Output of a DFT surrogate for materials that may not exist (not calculations)

ML-r²SCAN+rVV10 run on triclinic LaXeF9 (space group No. 2) finished: formation energy = -2.03 eV/atom
ML-r²SCAN+U and HSE06 run on NiZrSnO6 (space group P312) finished: static dielectric constant = 20.6
ML-DFT-HSE06 run on orthorhombic Ti3GeO8 (space group No. 21), Cl dopant on an O site (remark: further charges may be stable) finished: ε(0/+1) − E_v = 3.79 eV
ML-r²SCAN with HSE06 band edges run on orthorhombic Bi2GeO5 (space group No. 36), N dopant on an O site (remark: further charges may be stable) finished: acceptor ionization energy (−1/0) = 1.24 eV
ML-DFT-r2SCAN run on amorphous Fe56B32Zr12 (remark: a learned potential made the glass) finished: E_form = -0.10 eV/atom
ML-DFT-r2SCAN run on cubic Mg (space group No. 213), dilute Mo impurity finished: solution energy relative to the elemental solute = 1.41 eV
ML-r²SCAN+rVV10 run on tetragonal Ba15Zn9Sn4O5 (space group No. 123) finished: rigidity modulus = 23.9 GPa
ML-r²SCAN with HSE06 band edges run on orthorhombic RbNa2B6O10Br (space group No. 62), Na vacancy defect (remark: further charges may be stable) finished: ε(0/+1) − E_v = 0.50 eV
ML-DFT-r2SCAN run on crystalline V3MoC4 gate on ZrO2, with 2 O/nm² at the interface (remark: a learned potential made the glass; this method failed a lab check) finished: WF_eff = 3.93 eV
ML-DFT-r2SCAN run on monoclinic Ti5TaNb2 (space group No. 8) finished: formation energy = 0.08 eV/atom
ML-r²SCAN+rVV10 run on amorphous Ba56Te39W5 oxide (remark: a learned potential made the glass) finished: density = 5.36 g/cm^3
ML-DFT-r2SCAN run on rhombohedral Co17Ni2Pd (space group No. 166), (10-14) slab finished: γ_surf = 2.45 J m⁻²